Values estimated by a neural network for materials that may not exist.

ML-DFT (r2SCAN) predicts that B in Al at 900 K has a grain-boundary segregation free energy ΔG_seg of -0.75 eV. ML-DFT (r2SCAN) predicts that Ir solute in Pd at 800 K has a grain-boundary segregation free energy ΔG_seg of -0.13 eV. ML-DFT (r2SCAN) predicts that Hf solute in Pt at 600 K has a grain-boundary segregation free energy ΔG_seg of -0.05 eV. ML-DFT (r2SCAN) gives Pt solute in Au at 800 K a grain-boundary segregation free energy ΔG_seg of -0.06 eV. ML-DFT (r2SCAN) gives Tl solute in Cu at 550 K a grain-boundary segregation free energy ΔG_seg of -0.75 eV. ML-DFT (r2SCAN) predicts that Pt solute in Al at 750 K has a grain-boundary segregation free energy ΔG_seg of -0.56 eV. ML-DFT (r2SCAN) gives Mn solute in Ni at 500 K a grain-boundary segregation free energy ΔG_seg of -0.22 eV. ML-DFT (r2SCAN) gives Se solute in Cu at 400 K a grain-boundary segregation free energy ΔG_seg of -0.86 eV.